amorphous W87Y13 oxynitride with 78% N | ML-r2SCAN+rVV10 (remark: a learned potential made the glass) | material density 8.84 g/cm^3
amorphous GaHfAlZnOx (Ga:Hf:Al:Zn = 47:32:15:6) | ML-r2SCAN+rVV10 (remark: a learned potential made the glass) | material density 6.51 g/cm^3